Surrogate-model predictions

According to ML-HSE06, Re occupying one In site adjacent to Zr substituting for Ga in InGaZnO4 (P2/m) (an ordered alloy) has a binding energy in the neutral charge state of 0.19 eV.
According to ML-estimated HSE06, the C_i-F_i pair in monoclinic HfO2 (P21/c) has a binding energy (attraction positive) for C_i(0) + F_i(-1) → C_i–F_i(-1) of 0.72 eV.